Estimates from a network trained on simulations for known or invented materials (not simulated directly)

At the ML-r2SCAN level, orthorhombic SrLu$_4$Si$_3$O$_{13}$ [Cmce] shows a hole effective mass m$_h$* of 4.9 mₑ.
According to ML-HSE06+SOC, a Ga$_{0.4375}$Al$_{0.5625}$N/In$_{0.3125}$Al$_{0.4375}$Ga$_{0.25}$N heterostructure, coherently strained to (0001)-oriented GaN (remark: this method failed a lab check) has a band offset VBM(Al$_{0.5625}$Ga$_{0.4375}$N) − VBM(In$_{0.3125}$Al$_{0.4375}$Ga$_{0.25}$N) of -0.44 eV.